Machine-learning estimates, not calculations

## 3C-SiC, P on the C sublattice as a nearest neighbour of the Pd-on-C substitution
ML-estimated HSE06 results
Fermi-level-dependent binding energy at the valence band's top: -0.78 eV

## monoclinic HfO2, extra, interstitial Cr atom beside a Zr atom occupying a Hf site
estimated HSE06 results
binding energy of the pair in charge state +3: 0.05 eV

## diamond cubic Si, Se on Si's site next to interstitial Cu
ML-HSE06 results
equilibrium binding energy at the valence band's top: -0.68 eV

## α-Al2O3 (R-3c), first-neighbour pair formed by Hf on the Al sublattice and the W-on-Al substitution
ML-estimated HSE06 results
neutral complex dissociation energy: 1.75 eV